Q: What does ML-HSE06 + SOC give for AlSb/GaAs on GaSb(110) (remark: this method failed a lab check)?
A: The electron barrier from the first layer into the second is -1.33 eV.

Q: What does ML-r2SCAN give for orthorhombic Ag$_5$CsS$_3$ [Pmma]?
A: The shear modulus is 11.9 GPa.

Q: What does ML-r2SCAN give for a-SiO$_2$/(Yb,Ta)O$_x$/a-HfO$_2$ (Yb:Ta = 75:25 in the interlayer) (remark: a learned potential made the glass; this method failed a lab check; the HfO2 is largely crystalline)?
A: The threshold shift is -0.171 V.

Q: What does ML-r²SCAN+rVV10 with HSE06 band edges give for monolayer MoTe2 on Al(111) (remark: this method failed a lab check)?
A: The electron barrier is 0.45 eV.

Task: estimate the ML-r2SCAN result for rhombohedral AgRh$_4$Zn [R3].
Answer: plasma frequency 4.04 eV

Q: What does ML-r2SCAN give for monoclinic Al$_3$Mo$_6$Nb$_6$Ni$_2$Tc$_4$V$_4$ [C2]?
A: The shear modulus is 102 GPa.

Task: estimate the ML-r²SCAN+rVV10 result for P$_{13.2}$Al$_{10.5}$Sn$_{9.2}$O$_{67.1}$ glass (remark: a learned potential made the glass).
Answer: Young's modulus 82 GPa

Q: What does ML-r2SCAN give for monoclinic F$_5$LiNaRh [C2/c]?
A: The hole mass is 6.9 m_e.

Q: What does ML-r²SCAN+rVV10 give for trigonal BaNa$_2$Te$_2$ [P$\bar{3}$m1] (remark: without LO-TO splitting)?
A: The highest zone-center phonon frequency is 161 cm-1.

Task: estimate the ML-HSE06 result for a (001)-oriented surface of monoclinic Fe$_2$Li$_3$O$_6$Sb [Cm] (from the bulk band edges).
Answer: ionization energy 3.81 eV

Task: estimate the ML-r²SCAN+rVV10 result for orthorhombic Cs$_6$GaSb$_4$Tl [I222].
Answer: shear modulus 5.9 GPa

Q: What does ML-r²SCAN+rVV10 give for orthorhombic AsC$_4$N$_3$ [Ima2]?
A: The hole mass is 1.78 m_e.

Task: estimate the ML-r²SCAN+rVV10 result for trigonal GaSb$_2$Tl [P$\bar{3}$m1].
Answer: bulk modulus 41.4 GPa

Q: What does ML-r2SCAN give for trigonal BeWO$_4$ (beryllium tungstate) [P3$_1$21]?
A: The electronic permittivity by r2SCAN is 2.79.

Q: What does ML-r2SCAN give for the neutral v$_{\mathrm{La}}$ defect in tetragonal CuLaO$_5$Pt$_2$ [P4$_2$/mmc] (La-rich)?
A: The formation energy is 9.14 eV.

Q: What does ML-HSE06 give for tetragonal H$_2$ORb$_4$ [I4/mmm]?
A: The electronic permittivity is 2.63.

Task: estimate the ML-r²SCAN with HSE06 band edges result for the Cr$_{\mathrm{Sn}}$ defect in hexagonal BiCsSn [P6$_3$mc] (remark: further charges may be stable).
Answer: transition level above valence band (0/-1) 0.24 eV

Q: What does ML-HSE06 + SOC give for the InAsP (62.5% P)/In$_{0.375}$Al$_{0.625}$As$_{0.5}$Sb$_{0.5}$ heterojunction, coherently strained to (001)-oriented GaAs (remark: this method failed a lab check)?
A: The electron barrier from the first layer into the second is 0.49 eV.

Task: estimate the ML-r²SCAN+rVV10 result for AgMg(110) on a C(110) (diamond type) substrate (remark: this method failed a lab check).
Answer: work of separation 2.71 J/m²

Q: What does ML-r²SCAN+rVV10 give for silver-yttrium-gallium-tellurium glass (34 at.% Ag, 27 at.% Y, 9 at.% Ga and 30 at.% Te) (remark: a learned potential made the glass)?
A: The Young's modulus is 49.6 GPa.

Task: estimate the ML-r²SCAN+rVV10 result for a film of NbTe$_4$(110) (P4/mcc) on TaP(101) (I4$_1$md) (remark: this method failed a lab check).
Answer: work of separation 1.33 J/m²

Task: estimate the ML-r²SCAN+rVV10 with HSE06 band edges result for the C$_{\mathrm{P}}$ defect in monoclinic O$_3$PY [P2$_1$/m] (remark: further charges may be stable).
Answer: transition level above valence band (0/-1) 1.84 eV

Task: estimate the ML-HSE06 result for orthorhombic BiO$_{10}$TaW$_2$ [Amm2].
Answer: estimated band gap 3.01 eV

Q: What does ML-HSE06 give for orthorhombic Ni$_2$O$_3$Sr [Ibam]?
A: The electronic permittivity is 4.39.

Q: What does ML-r²SCAN+rVV10 give for La(001) on a ThH2-structured Pt$_2$Si(101) substrate (remark: this method failed a lab check)?
A: The work of separation is 3.28 J/m².

Task: estimate the ML-r²SCAN with HSE06's shift result for amorphous Zr72Y15Hf13 oxide (remark: a learned potential made the glass; this method failed a lab check).
Answer: estimated Tauc gap 5.14 eV

Q: What does ML-r²SCAN with HSE06 band edges give for RhIn on β-Ga2O3(001) (remark: this method failed a lab check)?
A: The electron barrier is 0.95 eV.

Q: What does ML-r2SCAN give for Sn$_{13.5}$W$_{11.2}$Zn$_{7.4}$O$_{67.9}$ glass (remark: a learned potential made the glass)?
A: The static dielectric constant is 13.2.

Q: What does ML-r²SCAN+rVV10 with HSE06 band edges give for the Sm$_{\mathrm{Hg}}$ defect in rhombohedral CdHgSeTe [R3m] (at the allowed chemical potentials that minimize its formation energy) (remark: further charges may be stable)?
A: The formation energy with Fermi level in mid gap is 1.31 eV.

Q: What does ML-r2SCAN give for SrGe2Al2Ta [P3]?
A: The phonon-limited resistivity at 300 K is 51 μΩ cm.

Q: What does ML-r2SCAN give for monoclinic As$_3$Nb$_2$ [C2/m]?
A: The bulk modulus is 127 GPa.

Task: estimate the ML-r²SCAN+rVV10 with HSE06 band edges result for a GaSb(111)A (F$\bar{4}$3m)/BaSnO$_3$(110) (Pm$\bar{3}$m) stack, coincidence cell 4.
Answer: valence offset (film less substrate) 3.09 eV